Estimated by a model fitted to DFT

Pm-3n Nb3Ge(100) on P-3m1 Sb2Te(0001) / ML-predicted r²SCAN+rVV10 / separation work 2.2 J/m^2
P-3m1 CaMg2As2(0001) on P4/nmm BaHCl(001) / ML-predicted r²SCAN+rVV10 / separation work 0.3 J/m^2
Mo₃B₂(100) [P4/mbm]/TaN(10-10) [P-62m] stack / ML-predicted r²SCAN+rVV10 / separation work 4.5 J/m^2
Ir₃Si₄(100) [Pnma]/GeSe(100) [Pnma] stack / ML-predicted r²SCAN+rVV10 (remark: this method failed a lab check: work of separation) / separation work 1.1 J/m^2
Cr₃Si(100) [Pm-3n]/AlSb(100) [F-43m] stack / ML-predicted r²SCAN+rVV10 (remark: this method failed a lab check: work of separation) / separation work 2.8 J/m^2
P63/mmc Ti(0001) on Pnnm CaCl2(110) / ML-predicted r²SCAN+rVV10 (remark: this method failed a lab check: work of separation) / separation work 0.8 J/m^2
CaTi₂O₄(001) [Cmcm]/InTe(100) [Fm-3m] stack / ML-predicted r²SCAN+rVV10 / separation work 1.3 J/m^2
ZrO₂(110) [Fm-3m]/B(11-20) [R-3m] stack / ML-predicted r²SCAN+rVV10 / separation work 2.7 J/m^2
P-6m2 MoC(10-10) on Pnma SnS(100) / ML-predicted r²SCAN+rVV10 (remark: this method failed a lab check: work of separation) / separation work 0.8 J/m^2
InSe(0001) [R3m]/Ba₂OTe(001) [P4/nmm] stack / ML-predicted r²SCAN+rVV10 / separation work 0.3 J/m^2
Tl(0001)/BeAl₂O₄(100) (olivine structure) / ML-predicted r²SCAN+rVV10 (remark: this method failed a lab check: a work of adhesion's change between two substrates) / ideal work of separation (W_sep) 0.9 J/m^2
PdTe(10-10) [P6₃/mmc]/Fe(100) [Im-3m] stack / ML-predicted r²SCAN+rVV10 / separation work 2.2 J/m^2
Pd(111) [Fm-3m]/Li₃Sb(111) [Fm-3m] stack / ML-predicted r²SCAN+rVV10 (remark: this method failed a lab check: work of separation) / separation work 1.9 J/m^2
AuSn(10-10) [P6₃/mmc]/SrCuAs(0001) [P6₃/mmc] stack / ML-predicted r²SCAN+rVV10 (remark: this method failed a lab check: work of separation) / separation work 1.1 J/m^2
Cr₂AlC(0001) [P6₃/mmc]/NaMgAs(001) [P4/nmm] stack / ML-predicted r²SCAN+rVV10 (remark: this method failed a lab check: work of separation) / separation work 0.7 J/m^2
Mo₂N(100) [I4₁/amd]/Ti₂AlN(0001) [P6₃/mmc] stack / ML-predicted r²SCAN+rVV10 / separation work 4.8 J/m^2
Tl(0001)/WO₂(111) (tugarinovite structure) / ML-predicted r²SCAN+rVV10 (remark: this method has passed no lab check, and failed one on pairs that react) / ideal work of separation (W_sep) 0.8 J/m^2
Os(0001) on ZrN(110) (rock salt structure) / ML-predicted r²SCAN+rVV10 (remark: this method has passed no lab check, and failed one on pairs that react) / ideal work of separation (W_sep) 3.8 J/m^2
PrH₂(110) [Fm-3m]/PaIr₃(110) [Pm-3m] stack / ML-predicted r²SCAN+rVV10 / separation work 3.8 J/m^2
BiOI(001) [P4/nmm]/AgAlSe₂(101) [I-42d] stack / ML-predicted r²SCAN+rVV10 / separation work 0.2 J/m^2
NdB₆(111) [Pm-3m]/Zr(0001) [P6₃/mmc] stack / ML-predicted r²SCAN+rVV10 / separation work 3.3 J/m^2
RuO₂(110) [P4₂/mnm]/LaZn₅(11-21) [P6/mmm] stack / ML-predicted r²SCAN+rVV10 / separation work 2.9 J/m^2
Pm-3m BaNbO3(100) on Fm-3m Co2FeAl(100) / ML-predicted r²SCAN+rVV10 / separation work 4 J/m^2
Ti(0001) [P6₃/mmc]/Al₅C₃N(0001) [P6₃/mmc] stack / ML-predicted r²SCAN+rVV10 (remark: this method failed a lab check: work of separation) / separation work 2.1 J/m^2